Estimated by a model fitted to DFT

At the ML-estimated r2SCAN+rVV10 level, hexagonal Cr2AlC(0001) on top of tetragonal TaO2(100) shows a W_sep of 2.9 J m⁻².

According to ML-estimated r2SCAN+rVV10, hexagonal Pt2Si3(0001) on top of fcc Co(100) has a W_sep of 3.7 J m⁻².